# Estimates from a network trained on simulations

Q: What does ML-r2SCAN give for intermetallic CrPd6Cu (P4/mmm, tetragonal)?
A: The formation energy is -0.1 eV/atom.

Q: What does ML-r2SCAN+rVV10 give for a film of ScAl3N4(010) [wurtzite (11-20)] on ZnCl2(010) (remark: this method failed a lab check)?
A: The work of separation is 1.4 J/m².

Task: estimate the ML-HSE06+D3 result for ordered Zn0.5Cd0.5S (R3m, rhombohedral).
Answer: electronic permittivity 5.2

Q: What does ML-r2SCAN+U and HSE06 give for strontium chromium molybdenum fluoride (Sr2CrMo3F17) (P-3m1, trigonal)?
A: The static dielectric constant is 6.0.

Q: What does ML-r2SCAN+rVV10 give for the (010) surface of BAsH6 (Pmn21)?
A: The ionization potential is 7.5 eV.

Q: What does ML-r2SCAN with HSE06 band edges give for Cr on Zn's site in AgZnPS4 (Pna21) (in the growth that favours it most) (remark: further charges may be stable)?
A: The formation energy with Fermi level in mid gap is 1.1 eV.

Q: What does ML-r2SCAN give for amorphous Si62Al38 oxynitride with 34% N (remark: a learned potential made the glass)?
A: The predicted gap with tail states is 3.6 eV.

Q: What does ML-r2SCAN+D3 give for melt-quenched amorphous S0.81Ga0.12Ge0.04Sb0.03 (remark: a learned potential made the glass)?
A: The formation energy is -0.2 eV/atom.

Task: estimate the ML-r2SCAN result for intermetallic Cu11Cr5 (Pm, monoclinic).
Answer: shear modulus 62 GPa

Q: What does ML-r2SCAN give for Sr6LaScGa6O18 (P-4m2, tetragonal)?
A: The shear modulus is 59 GPa.

Q: What does ML-r2SCAN+rVV10 with HSE06 band edges give for a Mg dopant on a Cu site (MgCu) in strontium copper indium selenide (SrCuInSe3) (P2_1/m, monoclinic) (remark: further charges may be stable)?
A: The transition level above valence band (+1/0) is 1.1 eV.

Q: What does ML-r2SCAN on a learned potential's paths give for Mn migration by the vacancy mechanism in Mn2C (I4/mcm) (path: the easiest)?
A: The migration barrier is 1.4 eV.

Q: What does ML-r2SCAN+rVV10 with HSE06 band edges give for an Ag2SiS3(001)/Ga2AsP(001) [zincblende (100)] junction?
A: The valence offset (film less substrate) is -1.3 eV.

Task: estimate the ML-r2SCAN result for amorphous As62Al38 oxide (remark: a learned potential made the glass).
Answer: predicted gap with tail states 3.5 eV

Task: estimate the ML-r2SCAN+rVV10 result for potassium indium hydride (K3InH6) (P-31c, trigonal).
Answer: predicted band gap 2.7 eV

Task: estimate the ML-r2SCAN+rVV10 result for amorphous Si41Sn34Zn25 oxide (remark: a learned potential made the glass).
Answer: Young's modulus 87 GPa